Estimates from a network trained on simulations (not first-principles results).

ML-r²SCAN run on CaSnSO6 (space group P312) finished: absolute infrared intensity of the most intense band = 3030 km/mol
ML-r²SCAN run on BaHg2In6S12 (barium mercury indium sulfide) (space group P-6, hexagonal) finished: absolute infrared intensity of the most intense band = 2189 km/mol
ML-r2SCAN+U and HSE06 run on CdCrTi(PO4)3 (space group R3c) finished: absolute infrared intensity of the most intense band = 4405 km/mol
ML-r²SCAN run on ScAl4In3O12 (scandium aluminum indium oxide) (space group R-3, rhombohedral) finished: absolute infrared intensity of the most intense band = 4192 km/mol